Rough figures, taken from calculations and perturbed at random.

Checked the approximate DFT-r2SCAN interface segregation energy with respect to a bulk-like site in Si0.5Ge0.5 for interfacial F_i in Si0.5Ge0.5/Si(110) (1.19×10¹⁴ cm⁻²) (remark: the alloy is an ordered stand-in) and got -0.05 eV.
Here the peak energy of the highest guest-atom jump for the Sn–vacancy pair moving on the Zr sublattice in rock-salt zirconium nitride (Fm-3m) is given by approximate DFT-r2SCAN as about 1.60 eV.
The approximate DFT-r2SCAN result for the conduction-band offset (Si0.75Ge0.25 minus Si) of the Si0.75Ge0.25/Si(001) interface (remark: the alloy is an ordered stand-in) is -0.13 eV.
The approximate r2SCAN (VASP, on a learned potential's structure, cutoff ev: 450, mesh ang: 32, semicore: True) result for the E_seg per defect of a (10-15) grain boundary in Ru with S in hole 2 is -1.90 eV.
